A fitted model's guesses for real and hypothetical materials (not simulated directly)

We ran ML-r²SCAN+rVV10 on the Pt3Sn (111)/single-layer PbI2 contact and found that its unrelaxed work of separation is 0.34 J/m².
We ran ML-r²SCAN+rVV10 on monolayer GaTe on AuIn2(111) and found that its unrelaxed work of separation is 0.33 J/m².